Surrogate-model predictions

We ran ML-predicted HSE06 on the (Cl_N + P_N) complex in wurtzite GaN and found that its binding energy (positive if they attract) (Fermi level at the conduction band's bottom) is 0.1 eV.